ML estimates for possibly hypothetical materials (not simulated directly)

In on Mg's site in K3Mg2F7 (I4/mmm) (in the growth that favours it most) was studied in ML-r2SCAN with HSE06 band edges (remark: further charges may be stable), where its formation energy (EF = Eg/2) equals -0.06 eV.
Y(W) in yttrium tungsten oxide Y2W2O9 (P-1, No. 2) (at the chemical potential limit most favorable to the defect) was studied in ML-r2SCAN with HSE06 band edges (remark: further charges may be stable), where its formation energy (EF = Eg/2) equals 3.84 eV.
Within ML-r2SCAN+rVV10 with HSE06 band edges, Se vacancy in Ag2CdSiSe2S2 (Fmm2) (in the growth that favours it most) (remark: further charges may be stable) is found to have a formation energy (EF = Eg/2) of 1.74 eV.
Se(S) in zinc sulfide ZnS (F-43m, No. 216) (at the chemical potential limit most favorable to the defect) was studied in ML-r2SCAN with HSE06 band edges (remark: further charges may be stable), where its formation energy (EF = Eg/2) equals 0.11 eV.
N(O) in lithium chromium oxide LiCrO2 (R3m, No. 160) (at the chemical potential limit most favorable to the defect) was studied in ML-r2SCAN with HSE06 band edges (remark: further charges may be stable), where its formation energy (EF = Eg/2) equals 1.49 eV.
Within ML-r2SCAN+rVV10 with HSE06 band edges, Er(Y) in zinc yttrium silver sulfide ZnYAgS3 (Cmcm, No. 63) (at the chemical potential limit most favorable to the defect) (remark: further charges may be stable) is found to have a formation energy (EF = Eg/2) of 0.09 eV.
Within an ML model of the study of a defect (r2SCAN, against HSE06's band edges), Th(Cu) in copper gallium rhodium oxide Cu2GaRhO4 (P-3m1, No. 164) (remark: further charges may be stable) is found to have a defect formation enthalpy at mid-gap EF under the growth conditions most favourable to the defect of 5.37 eV.
Zn(i) in AlZnNiB2MoO8 (P2_12_12_1, No. 19) (at the chemical potential limit most favorable to the defect) was studied in ML-r2SCAN with HSE06 band edges (remark: further charges may be stable), where its formation energy (EF = Eg/2) equals 4.30 eV.
Within ML-r2SCAN+rVV10 with HSE06 band edges, C(As) in ordered In0.875Al0.125As (F-43m, No. 216) (at the chemical potential limit most favorable to the defect) (remark: further charges may be stable) is found to have a formation energy (EF = Eg/2) of 2.44 eV.
Within an ML model of the study of a defect (r2SCAN, against HSE06's band edges), Rh on Ti's site in ZnTiO3 (R3c) (remark: further charges may be stable) is found to have a defect formation enthalpy at mid-gap EF under the growth conditions most favourable to the defect of 0.51 eV.
Vac(In) in AgInGeS4 (I-4, No. 82) (at the chemical potential limit most favorable to the defect) was studied in ML-r2SCAN+rVV10 with HSE06 band edges (remark: further charges may be stable), where its formation energy (EF = Eg/2) equals 2.22 eV.
Cl(O) in strontium uranium oxide SrUO4 (I4_1/a, No. 88) (at the chemical potential limit most favorable to the defect) was studied in ML-r2SCAN with HSE06 band edges (remark: further charges may be stable), where its formation energy (EF = Eg/2) equals 1.13 eV.
Within ML-r2SCAN+rVV10 with HSE06 band edges, Sb(Te) in Bi2O2(TeO3) (Aem2, No. 39) (at the chemical potential limit most favorable to the defect) (remark: further charges may be stable) is found to have a formation energy (EF = Eg/2) of 0.91 eV.
Within ML-r2SCAN with HSE06 band edges, Vac(Ba) in barium strontium oxide BaSr2O3 (P-3m1, No. 164) (at the chemical potential limit most favorable to the defect) (remark: further charges may be stable) is found to have a formation energy (EF = Eg/2) of 0.31 eV.
Within an ML model of the study of a defect (r2SCAN, against HSE06's band edges), Ba(i) in ordered Ga0.5Al1.5O3 (R3, No. 146) (remark: further charges may be stable) is found to have a defect formation enthalpy at mid-gap EF under the growth conditions most favourable to the defect of 8.67 eV.
Sr(i) in strontium telluride SrTe (Fm-3m, No. 225) (at the chemical potential limit most favorable to the defect) was studied in ML-r2SCAN+rVV10 with HSE06 band edges (remark: further charges may be stable), where its formation energy (EF = Eg/2) equals 1.72 eV.
Within an ML model of the study of a defect (r2SCAN, against HSE06's band edges), F(O) in strontium oxide SrO2 (I4/mmm, No. 139) (remark: further charges may be stable) is found to have a defect formation enthalpy at mid-gap EF under the growth conditions most favourable to the defect of 0.43 eV.
Within ML-r2SCAN+rVV10 with HSE06 band edges, In(Cs) in cesium thulium sulfide CsTmS2 (R-3m, No. 166) (at the chemical potential limit most favorable to the defect) (remark: further charges may be stable) is found to have a formation energy (EF = Eg/2) of 1.27 eV.
C(O) in Rb2TeP4O12 (I-4, No. 82) (at the chemical potential limit most favorable to the defect) was studied in ML-r2SCAN with HSE06 band edges (remark: further charges may be stable), where its formation energy (EF = Eg/2) equals 4.95 eV.
Within an ML model of the study of a defect (r2SCAN+rVV10, against HSE06's band edges), interstitial H in Cs2O2 (Immm) (remark: further charges may be stable) is found to have a defect formation enthalpy at mid-gap EF under the growth conditions most favourable to the defect of 0.66 eV.
Vac(Be) in Ag2BeGeS4 (I-42m, No. 121) (at the chemical potential limit most favorable to the defect) was studied in ML-r2SCAN+rVV10 with HSE06 band edges (remark: further charges may be stable), where its formation energy (EF = Eg/2) equals 0.46 eV.
Mg(Al) in silver aluminum selenide AgAlSe2 (I-42d, No. 122) (at the chemical potential limit most favorable to the defect) was studied in ML-r2SCAN with HSE06 band edges (remark: further charges may be stable), where its formation energy (EF = Eg/2) equals 0.19 eV.
Sn on Ga's site in Ga4GeSb2Te (I-42m) (in the growth that favours it most) was studied in ML-r2SCAN+rVV10 with HSE06 band edges (remark: further charges may be stable), where its formation energy (EF = Eg/2) equals 0.75 eV.
Within ML-r2SCAN+rVV10 with HSE06 band edges, H(i) in SiS2 (C2/m, No. 12) (at the chemical potential limit most favorable to the defect) (remark: further charges may be stable) is found to have a formation energy (EF = Eg/2) of 1.81 eV.